These calculated values have been blurred a little, so none is exact.

At the approximate DFT (r2SCAN) level, the energy of an interstitial in bulk Si relative to the main interface site for sulfur substituted for germanium or silicon at the interface of Si₀.₇₅Ge₀.₂₅ grown on Si(110) (at a coverage of 1.19 × 10¹⁴ atoms cm⁻²) (remark: the alloy is an ordered stand-in) is 0.22 eV.
Approximate hybrid DFT (HSE06) | substitutional Si on the Ga or In site at the In₀.₅Ga₀.₅As/InP(001) heterointerface (at a coverage of 1.43 × 10¹⁴ atoms cm⁻²) (remark: another sort of site lies lower) | ΔE (substituting for In in bulk In₀.₅Ga₀.₅As, relative to the main interface site) | about -0.01 eV
Evaluating the energy change on moving the impurity from the main interface site to a substitutional site in the first germanium atomic layer for substitutional Se on Ge or Si sites at the Ge/Si(111) interface (at a coverage of 1.95 × 10¹⁴ atoms cm⁻²) with approximate DFT (r2SCAN) gives 0.08 eV.
Approximate DFT (r2SCAN) | substitutional Mg on the Al or In site at the In₀.₅Al₀.₅As/InP(001) heterointerface (at a coverage of 1.43 × 10¹⁴ atoms cm⁻²) | energy at the In site in the seventh atomic layer of InP relative to the main interface site | about 0.1 eV
Next is substitutional Zn on the Ga or In site at the In₀.₅Ga₀.₅As/InP(001) heterointerface (at a coverage of 1.43 × 10¹⁴ atoms cm⁻²), where approximate DFT (r2SCAN) puts the energy difference ΔE (Ga site in the 2nd In₀.₅Ga₀.₅As atomic plane minus main interfacial site) at 0.02 eV.
For selenium substituted for germanium or silicon at the interface of Si₀.₅Ge₀.₅ grown on Si(001) (at a coverage of 1.69 × 10¹⁴ atoms cm⁻²) (remark: the alloy is an ordered stand-in), the energy change on moving the impurity from the main interface site to a substitutional site in the first silicon atomic layer at the approximate hybrid DFT (HSE06) level of theory is 0.03 eV.
